interface of PbSnO3 with SrZr0.75Ti0.25O3, strained to BiSc0.75In0.25O3 (001) by an ML model of a dielectric-dependent hybrid with spin–orbit coupling (remark: this method failed a lab check) => conduction-band offset (second layer minus the first layer) 0.8 eV
interface of Ba0.5Ca0.5TiO3 with KNbO3, strained to NdScO3 (001) by an ML model of a dielectric-dependent hybrid with spin–orbit coupling (remark: this method failed a lab check) => valence-band offset (first layer minus the second layer) 0.1 eV
intermetallic Ba2Au7Zn (P-4m2), (116) facet by ML-r2SCAN => work function 3.5 eV
CaIr2As2 (I4/mmm) by ML-r2SCAN => bulk resistivity at room temperature 65 μΩ cm
Sr9Ta6Ni4MoO31 (P1) by ML-r2SCAN+U => heat of formation -3.0 eV per atom
NbRhIrIn (I-4m2) by ML-r2SCAN => predicted band gap 0.0 eV
4H-SiC(000-1) with an IrSi overlayer by ML-r2SCAN with HSE06 band edges (remark: this method failed a lab check) => Schottky barrier Φn 1.6 eV
YAu6Ti2 (P4/mmm) by ML-r2SCAN => bulk resistivity at room temperature 37 μΩ cm
cubic RbCl(100)/tetragonal CuInSe2(101) interface by ML-r2SCAN+rVV10 with HSE06 band edges => valence-band offset (film minus the substrate) -2.4 eV
Si(001) with a Hf5Si3 overlayer, with segregated Se by ML-r2SCAN => interfacial energy γ 0.8 J/m²
InGaP2(110) with a Sc5Sn3 overlayer by ML-r2SCAN => interfacial energy γ -1.0 J/m²
HTaO3 (P4/mbm), (100) facet, from the bulk band edges by ML-HSE06 => ionization potential 8.5 eV
Cr3Ni/amorphous SiO2 gate stack by ML-r2SCAN (remark: a learned potential made the glass; this method failed a lab check) => effective work function of the metal on the dielectric 4.2 eV
Cu2ZnGeSe2S2 (Pmn21), N_Se, defect formation energy minimized over growth conditions by ML-r2SCAN with HSE06 band edges (remark: further charges may be stable) => energy of defect formation with the Fermi level at the gap centre 2.4 eV
NiCuBAs (R-3m), (0001) facet by an ML model of the study of adsorption in HSE06+D4 (starting from r2SCAN+rVV10's structures) => energy change on oxygen adsorption using the HSE06 hybrid functional with Grimme's D4 dispersion 1.8 eV
KAuGeS3 (P21/c), temperature: 300 by ML-r2SCAN+rVV10 => r2SCAN-BTE orientationally averaged lattice thermal conductivity at 300 K in the isotopically pure limit 0.7 W/m-K
Y2MgCd3As2Se4 (Pm), (001) surface, from the bulk band edges by ML-HSE06 => ionization potential 5.2 eV
glassy Cu62Nb38 by ML-r2SCAN (remark: a learned potential made the glass; the modulus is about 15% above a fully relaxed glass's) => Young's modulus 109 GPa
BaGeS3 (C2/c) by ML-r2SCANh => clamped-ion dielectric permittivity ε(∞) 4.5
Aurivillius-phase CaBi4Ti4O15 (Cmc21), (221) facet, from the bulk band edges by ML-HSE06 => ionization potential 7.3 eV
mullite-type Bi2Ga4O9 by ML-HSE06 => predicted band gap 4.3 eV
Ga4SiSb2Te (I-4), (110) facet by ML-r2SCAN => surface formation energy 0.7 J/m²
Na2Te4P5Au6S6 (P21) by ML-r2SCAN => rigidity modulus 8 GPa
zinc platinum fluoride ZnPtF6 (P-31c), 300 K by ML-r2SCAN => kL (no isotope scattering) 5 W/m-K